Properties predicted by machine learning for known or invented materials

We ran ML-r²SCAN on Pt₃Cu on an a-HfO₂ substrate, interfacial oxygen 2 nm⁻² (remark: a learned potential made the glass; this method failed a lab check) and found that its gate electrode EWF is 5.43 eV.